Q: What does ML-r2SCAN+U give for FeK3F6 [Im-3m] (remark: without LO-TO splitting)?
A: The top zone-centre optical mode is 521 cm-1.

Q: What does ML-r2SCAN+rVV10 give for Os(0001) on V-ended SrVO3(001) (cubic perovskite structure) (remark: this method failed a lab check)?
A: The work of separation is 2.3 J m-2.

Q: What does ML-r²SCAN give for NiCo3La2B3 [P4/nmm]?
A: The direction-averaged coefficient of linear thermal expansion (CLTE) at room temperature is 9 ppm/K.

Q: What does ML-r2SCAN+rVV10 give for a (214) slab of Zn4IrZr5 [P4/mmm]?
A: The work function Φ is 3.9 eV.